Estimated by a model fitted to DFT

Crystal; Functional; Remark; Interfacial work of separation [J/m²]
orthorhombic YGe(001) deposited on 1T-PtTe2(0001); estimated r²SCAN+rVV10; -; 0.96
P21/c Pb2O3(100) on P63mc ZnO(11-20); estimated r²SCAN+rVV10; -; 0.99
Sn-terminated Ti2SnC(0001) (211 MAX structure) with a Sr(111) overlayer; estimated r²SCAN+rVV10; this method has passed no lab check, and failed one on pairs that react; 1.96
Pnma Ru2Si(010) on Ama2 Sr2GeSe4(010); estimated r²SCAN+rVV10; this method failed a lab check: work of separation; 1.3